Predictions of a model fitted to DFT (not first-principles results):

| crystal | symmetry | case | method | result |
|---|---|---|---|---|
| FeVO4 | C2/m | (10-1) surface | ML-RPBE | adsorption energy of Cl by RPBE 1.0 eV |
| orthorhombic Pt2Ga | Pnma, #62 | (2 1 0) surface | ML-RPBE | adsorption energy of C by RPBE 2.8 eV |
| tetragonal NiTh4S3 | I4/mmm, #139 | (1 0 1) surface | ML-r2SCAN | adsorption energy of H by r2SCAN -0.8 eV |
| orthorhombic La2RhZn5 | Cmcm, #63 | (0 2 1) surface | an ML model of the study of adsorption in HSE06+D4 (starting from r2SCAN's structures) | adsorption energy of F by HSE06+D4 -2.4 eV |
| cubic CaLu2O4 | Fd-3m, #227 | (1 1 0) surface | an ML model of the study of adsorption in HSE06 (starting from r2SCAN's structures) | adsorption energy of H by HSE06 -0.1 eV |
| cubic Ni2NbSi | Fm-3m, #225 | (1 1 0) surface | an ML model of the study of adsorption in HSE06 (starting from r2SCAN+rVV10's structures) | adsorption energy of CO by HSE06 -2.1 eV |
| NaTlTa2O7 | Imma | (011) surface | an ML model of the study of adsorption in HSE06 (starting from r2SCAN's structures) | adsorption energy of H by HSE06 -1.8 eV |
| orthorhombic LaPdIn2 | Cmcm, #63 | (0 1 1) surface | an ML model of the study of adsorption in HSE06+D4 (starting from r2SCAN's structures) | adsorption energy of C by HSE06+D4 2.9 eV |
| cubic MnCr2S4 | Fd-3m, #227 | (1 1 1) surface | ML-RPBE | adsorption energy of C by RPBE 3.9 eV |
| hexagonal LiZnSn | P-6m2, #187 | (0001) surface | ML-r2SCAN | adsorption energy of N by r2SCAN 0.7 eV |
| tetragonal SrTiO3 | I4/mcm, #140 | (1 0 0) surface | ML-RPBE | adsorption energy of CO by RPBE -0.2 eV |
| tetragonal Pd2IrPt | I4/mmm, #139 | (1 1 2) surface | ML-RPBE | adsorption energy of N by RPBE -0.1 eV |
| SiPtIn4 | I4/mcm | (110) surface | ML-RPBE | adsorption energy of CO by RPBE -0.4 eV |
| MgNb6O16 | Cm | (100) surface | an ML model of the study of adsorption in HSE06 (starting from r2SCAN's structures) | adsorption energy of OH by HSE06 1.5 eV |
| Ga3Mo | P21/m | (001) surface | ML-r2SCAN | adsorption energy of F by r2SCAN -0.7 eV |
| trigonal Y3Zr2N4 | P-3m1, #164 | (01-13) surface | an ML model of the study of adsorption in HSE06 (starting from r2SCAN's structures) | adsorption energy of S by HSE06 -3.7 eV |
| orthorhombic TaVW6 | Cmmm, #65 | (2 2 1) surface | ML-RPBE | adsorption energy of O by RPBE -1.9 eV |
| tetragonal Ni2TmY2 | I4/mmm, #139 | (1 0 1) surface | ML-RPBE | adsorption energy of S by RPBE -3.4 eV |
| tetragonal Sr3P2 | I-42d, #122 | (1 1 2) surface | an ML model of the study of adsorption in HSE06 (starting from r2SCAN+rVV10's structures) | adsorption energy of S by HSE06 -1.9 eV |
| orthorhombic SrDy3Si4 | Pmmn, #59 | (1 1 1) surface | an ML model of the study of adsorption in HSE06 (starting from r2SCAN's structures) | adsorption energy of H by HSE06 -0.6 eV |
| cubic SrSeZn2 | Fm-3m, #225 | (1 1 0) surface | ML-RPBE | adsorption energy of H by RPBE 0.0 eV |
| orthorhombic HfGaGe | Cmcm, #63 | (1 7 0) surface | an ML model of the study of adsorption in HSE06 (starting from r2SCAN+rVV10's structures) | adsorption energy of O by HSE06 -1.4 eV |
| monoclinic NaLi5Ni6Ge6 | P2_1/m, #11 | (0 0 1) surface | ML-RPBE | adsorption energy of H by RPBE -0.3 eV |
| FeGaCl5 | C2/c | (001) surface | an ML model of the study of adsorption in HSE06+D4 (starting from r2SCAN's structures) | adsorption energy of OH by HSE06+D4 1.1 eV |
| tetragonal BaIrGe3 | P4/nmm, #129 | (1 0 2) surface | ML-r2SCAN | adsorption energy of S by r2SCAN -1.8 eV |
| triclinic Al2Si4O11 | P-1, #2 | (0 1 -1) surface | ML-RPBE | adsorption energy of H by RPBE 1.4 eV |
| Mg2Ti5V12Ga5 | I4/m | (121) surface | ML-RPBE | adsorption energy of CO by RPBE -2.5 eV |
| tetragonal Zr2Ge | I4/mcm, #140 | (1 0 1) surface | ML-r2SCAN | adsorption energy of COOH by r2SCAN -2.8 eV |
| orthorhombic CuZnMoO4 | Cmcm, #63 | (0 1 0) surface | an ML model of the study of adsorption in HSE06 (starting from r2SCAN's structures) | adsorption energy of H by HSE06 0.1 eV |
| YZrC2 | R-3m | (10-14) surface | ML-RPBE | adsorption energy of N by RPBE -1.3 eV |
| cubic Ti9B5 | Fm-3m, #225 | (1 1 0) surface | ML-RPBE | adsorption energy of CO by RPBE -3.3 eV |
| tetragonal Ni6AlGe | P4/mmm, #123 | (1 1 2) surface | ML-r2SCAN | adsorption energy of C by r2SCAN 2.2 eV |